Predictions of a model fitted to DFT for known or invented materials (not simulated directly).

According to ML-DFT (PBEsol), Co3VHf3H2 (space group P-1) has an estimated band gap of 0.00 eV.
According to ML-DFT (r2SCAN), the Ta impurity in Ni at T = 600 K has a free energy of segregation to grain boundaries of -0.51 eV.